# A fitted model's guesses for materials that may not exist (not first-principles results)

* ZnN2H4S (space group P21): ML-r2SCAN and r2SCAN+rVV10 static dielectric constant κ 5.48
* TiSe2/ML WS2: ML-r2SCAN+rVV10 with HSE06 band edges (remark: this method failed a lab check) electron injection barrier 1.60 eV
* OCaFe4P4(001) slab (space group P4/mmm): ML-DFT-r2SCAN DFT-r2SCAN adsorption energy of atomic oxygen -0.55 eV
* LaCs3F6(101) slab (space group P21/c): ML-DFT-r2SCAN ionization potential 6.55 eV